Output of a DFT surrogate for materials that may not exist.

Calculations on Li2Y2MgTiZr3N8 (Amm2) with ML-r2SCAN yield an elastic shear modulus of 146 GPa.

With ML-r2SCAN, we obtain for a (100) slab of Ru₂PdBa (#12) an E_vac − EF of 2.26 eV.

With ML-r2SCAN with HSE06 band edges, we obtain for O vacancy in Tm2SiSnO7 (P-3m1) (in the growth that favours it most) (remark: further charges may be stable) a formation energy for EF in the middle of the band gap of 1.56 eV.

With ML-r2SCAN, we obtain for a (011) slab of FeYOS₂ (#62) (from the bulk band edges) an ionization potential (IP) of 5.81 eV.